Note: every value here is a machine-learned estimate of the named method's result; none was calculated or measured. Some random noise has been added.

Question: For Sn(100) deposited over an amount of Cl equivalent to 0.75 ML on FeB-type TiSi(001) (remark: this method has passed no lab check, and failed one on pairs that react), what is the relaxed interfacial work of separation in ML-r2SCAN+rVV10? Answer: 0.36 J/m2.
Next is an interface between VPd3 and SiGe(001) containing a single S interstitial (remark: an idealized interface), where ML-r2SCAN puts the segregation energy (final minus initial energy as the dopant leaves the semiconductor interior for the best interface site) at -1.9 eV.
As for Ag(111)/MoO2(-101) (tugarinovite structure) with S at 11.1 atoms per nm² between film and substrate (remark: this method has passed no lab check, and failed one on pairs that react), the work of separation (relaxed separated slabs minus the joined interface, per unit area, with the impurity on its preferred side) with ML-r2SCAN+rVV10 comes out at 0.6 J/m².
Here the pair binding energy (neutral charge states, negative if unbound) for a vacancy on the Ga sublattice with the Ag-on-Ga substitution as its nearest neighbour in GaAs is given by ML-HSE06 as 0.5 eV.
We consider Mg at a site normally held by Si at the interface of YNi on Si(001) (remark: an idealized interface), for which the ML-r2SCAN solute segregation energy (energy with the dopant at its preferred interface site less that with it in the semiconductor) is about -2.2 eV.
ML-r2SCAN+rVV10 predicts the relaxed separation work for an overlayer of Al3Sc(111) on B-ended aluminium diboride-type HfB2(0001) with F at a coverage of 0.94 ML at the buried interface (remark: this method has passed no lab check, and failed one on pairs that react) to be 2.1 J/m².
We consider Si (Fd-3m) containing one H atom in an interstitial position attached to a vacant site bordered by three Sb in substitutional positions, for which the ML-HSE06 neutral-interstitial binding energy is 2.6 eV.
At the ML-HSE06 level, the pair dissociation energy (energy needed to split the neutral pair into isolated neutral defects) for C at an interstitial site next to the Fe_i defect in BN (F-43m) is about 3.95 eV.
